Estimates for ideal, clean interfaces

- W(100) (Pm-3n)/Pa(101) (I4/mmm): surrogate r²SCAN+rVV10 work of separation 4.97 J/m²